| Formula | Theory | Remark | Result |
|---|---|---|---|
| orthorhombic BaSiN₂(010)/cubic GaAs(110) heterostructure | ML-r2SCAN+rVV10 with HSE06 band edges | - | valence band offset of BaSiN₂ with respect to GaAs 0.73 eV |
| P-4m2 InGaSb2(001) [zincblende (100)] on Fd-3m Si(100), fit 2 | ML-r2SCAN+rVV10 with HSE06 band edges | - | valence band offset of InGaSb₂ with respect to Si 0.46 eV |
| cubic KI(100)/rhombohedral MgTiO₃(0001) heterostructure | ML-r2SCAN+rVV10 with HSE06 band edges | - | valence band offset of KI with respect to MgTiO₃ 1.33 eV |
| Fm-3m RbF(100) on Fd-3m ZnGa2O4(100) | ML-r2SCAN+rVV10 with HSE06 band edges | - | valence band offset of RbF with respect to ZnGa₂O₄ -1.00 eV |
| orthorhombic Zn₂PN₃(100)/cubic InAs(111)B heterostructure | ML-r2SCAN+rVV10 with HSE06 band edges | - | valence band offset of Zn₂PN₃ with respect to InAs -1.27 eV |
| Pca21 HfO2(110) on Pm-3m CsBr(110) | ML-r2SCAN+rVV10 with HSE06 band edges | - | valence band offset of HfO₂ with respect to CsBr -0.09 eV |
| rhombohedral Te₄O₉(0001)/hexagonal MoSe₂(0001) heterostructure | ML-r2SCAN+rVV10 with HSE06 band edges | - | valence band offset of Te₄O₉ with respect to MoSe₂ -2.11 eV |
| C2/m Gd3BiO3(20-1) on R3c LiNbO3(11-20) | ML-r2SCAN+rVV10 with HSE06 band edges | 4f levels left out | valence band offset of Gd₃BiO₃ with respect to LiNbO₃ 4.98 eV |
| cubic Ca₃SnO(110)/cubic CdTe(110) heterostructure | ML-r2SCAN+rVV10 with HSE06 band edges | - | valence band offset of Ca₃SnO with respect to CdTe 1.67 eV |
| orthorhombic Ba₃P₄(010)/rhombohedral Al₂O₃(011̄2) heterostructure | ML-r2SCAN+rVV10 with HSE06 band edges | - | valence band offset of Ba₃P₄ with respect to Al₂O₃ 4.11 eV |
| R-3m RbLuSe2(0001) on P63mc InN(0001)A | ML-r2SCAN+rVV10 with HSE06 band edges | - | valence band offset of RbLuSe₂ with respect to InN 1.18 eV |
| orthorhombic Au₂O₃(010)/cubic GaAs(100) heterostructure | ML-r2SCAN+rVV10 with HSE06 band edges | - | valence band offset of Au₂O₃ with respect to GaAs -1.03 eV |
| rhombohedral NaBiO₃(0001)/rhombohedral LaAlO₃(0001) heterostructure | ML-r2SCAN+rVV10 with HSE06 band edges | - | valence band offset of NaBiO₃ with respect to LaAlO₃ -1.13 eV |
| tetragonal CuGaTe₂(110)/orthorhombic CaTiO₃(100) heterostructure | ML-r2SCAN+rVV10 with HSE06 band edges | - | valence band offset of CuGaTe₂ with respect to CaTiO₃ 3.42 eV |
| orthorhombic LaOS(110)/tetragonal TlInSe₂(100) heterostructure | ML-r2SCAN+rVV10 with HSE06 band edges | - | valence band offset of LaOS with respect to TlInSe₂ 0.84 eV |
| cubic NaCl(100)/cubic BN(111)B heterostructure | ML-r2SCAN+rVV10 with HSE06 band edges | - | valence band offset of NaCl with respect to BN -2.36 eV |
| orthorhombic BeAl₂O₄(101)/monoclinic Ga₂O₃(100) heterostructure | ML-r2SCAN+rVV10 with HSE06 band edges | - | valence band offset of BeAl₂O₄ with respect to Ga₂O₃ -0.02 eV |
| monoclinic Bi₂Se₃O₁₀(111̄)/rhombohedral TeO₃(112̄0) heterostructure | ML-r2SCAN+rVV10 with HSE06 band edges | - | valence band offset of Bi₂Se₃O₁₀ with respect to TeO₃ 1.52 eV |
| rhombohedral CaCN₂(011̄2)/cubic Si(110) heterostructure | ML-r2SCAN+rVV10 with HSE06 band edges | - | valence band offset of CaCN₂ with respect to Si -2.76 eV |
| InSe(0001) (P6₃/mmc)/monoclinic Ba₂ZnO₃(010) heterostructure | ML-r2SCAN+rVV10 with HSE06 band edges | - | valence band offset of InSe with respect to Ba₂ZnO₃ -0.68 eV |
| rhombohedral SmSI(0001)/monoclinic Te₂O₅(001) heterostructure, coincidence cell 2 | ML-r2SCAN+rVV10 with HSE06 band edges | 4f levels left out | valence band offset of SmSI with respect to Te₂O₅ 1.77 eV |
| P4/nmm LaOBr(001) on P42/mnm TiO2(110) | ML-r2SCAN+rVV10 with HSE06 band edges | - | valence band offset of LaOBr with respect to TiO₂ 0.27 eV |
| F-43m ZnSe(110) on Fm-3m SnTe(110), fit 2 | ML-r2SCAN+rVV10 with HSE06 band edges | - | valence band offset of ZnSe with respect to SnTe -1.45 eV |
| R-3c GaBO3(10-14) on P-3m1 SrMg2N2(0001) | ML-r2SCAN+rVV10 with HSE06 band edges | - | valence band offset of GaBO₃ with respect to SrMg₂N₂ -3.91 eV |